{"compound": "Cl4(SO4)Te", "space_group": "Pmc21", "method": "ML-DFT-HSE06", "estimated band gap [eV]": 4.1}
{"compound": "C11H12O2S2", "space_group": "P21", "method": "ML-DFT-HSE06", "estimated band gap [eV]": 3.9}
{"compound": "KB4C2N3", "space_group": "Amm2", "method": "ML-DFT-HSE06", "estimated band gap [eV]": 2.4}
{"compound": "sodium strontium beryllium fluoride (Na2SrBe2F8)", "space_group": "I41/a", "method": "ML-HSE06+D3", "estimated band gap [eV]": 9.8}
{"compound": "C9H12O5", "space_group": "P-1", "method": "ML-DFT-HSE06", "estimated band gap [eV]": 5.0}
{"compound": "K3GaF6 (tripotassium hexafluorogallate)", "space_group": "R3m", "method": "ML-G0W0 with spin-orbit coupling", "estimated band gap [eV]": 10.9}
{"compound": "La2Mg3Si5Os5", "space_group": "P4/nmm", "method": "ML-DFT-HSE06", "estimated band gap [eV]": 0.0}
{"compound": "Fr12K4NaRuF21", "space_group": "P-1", "method": "ML-DFT-HSE06", "estimated band gap [eV]": 2.5}
{"compound": "Ag2HgSiSe4", "space_group": "I-42m", "method": "ML-HSE06+D3", "estimated band gap [eV]": 0.9}
{"compound": "AgGa9P4Se8", "space_group": "C2", "method": "ML-DFT-HSE06", "estimated band gap [eV]": 1.4}
{"compound": "Tl2TiI4Cl2", "space_group": "C2/m", "method": "ML-DFT-HSE06", "estimated band gap [eV]": 1.5}
{"compound": "cesium potassium indium arsenide (CsK2InAs2)", "space_group": "Ibam", "method": "ML-DFT-HSE06", "estimated band gap [eV]": 1.3}